Surrogate-model predictions

fcc Pt (111) grown on cubic Ba2MgWO6 (111) | surrogate r²SCAN+rVV10 (remark: this method failed a lab check: work of separation) | work of separation 1.32 J/m²